Neither calculated nor measured, every value below is a machine-learned model's estimate of what the named method would find. Some random noise has been added.

For Cr(110) bonded to VSi-ended V3Si(001) (A15 structure) with 6.1 atoms/nm² of H in between (remark: not checked against measurements), ML-estimated r2SCAN gives the work of separation (relaxed separated slabs minus the joined interface, per unit area, with the impurity on its preferred side) as about 3.8 J/m².
When substitutional Si on the Hf site as a nearest neighbour of one Zr atom in an interstitial position in polar orthorhombic HfO2 is treated with ML-estimated HSE06, the pair stabilization energy (energy saved by combining two neutral defects into a neutral complex) is 3.5 eV.
Going by ML-estimated HSE06, the vacancy-dopant cluster binding energy (amount by which the neutral cluster lies below all its isolated neutral parts) for the PCV complex in germanium should be 1.4 eV.
The ML-estimated r2SCAN+rVV10 result for the relaxed film-substrate work of separation of a film of Ag(001) on ZrO2(001) (tetragonal zirconia structure) with O at a coverage of 1/4 ML at the interface (remark: this method failed a lab check: a work of adhesion's change between two substrates) is about 1.3 J/m².
The ML-estimated HSE06 number for the neutral-pair binding energy (positive when the pair is more stable than its separate neutral parts) of a complex of substitutional Ta on the Zn site and a single Mo atom replacing Zn at nearest-neighbour separation in ZnO (P63mc) is 0.4 eV.
Checked the ML-estimated HSE06 pair binding energy for one Cr atom in an interstitial position and a single B atom replacing Ge in adjacent positions in the quartz-type GeO2 lattice (remark: all defects neutral) and got 5.8 eV.
The entry for an interface holding a sheet density of 3.0e14 B atoms per cm² between Sc(0001) and VB(101) (CrB structure) (remark: this method has passed no lab check, and failed one on pairs that react) records the ML-estimated r2SCAN+rVV10 interfacial work of separation (both surfaces relaxed, impurity retained by the one that binds it more strongly) as 4.4 J/m2.
With the ML-estimated HSE06 functional, the binding energy (energy released when two neutral defects form a neutral pair) for Ti at a site normally held by Te and Ge at a site normally held by Te on neighbouring sites in monolayer MoTe2 works out to 1.0 eV.
Q: What is the ML-estimated HSE06 capture energy (drop in energy on adding one neutral interstitial to the neutral cluster) for interstitial S bound to the vacancy-dopant cluster MgV in germanium? A: about 3.4 eV.
If ML-estimated r2SCAN is used for the interface between Rh(111) and PdCoO2(01-12) (delafossite structure) containing O at an areal density of 4.4 nm^-2 (remark: not checked against measurements), the resulting work of separation (relaxed separated slabs minus the joined interface, per unit area, with the impurity on its preferred side) is 1.08 J/m2.
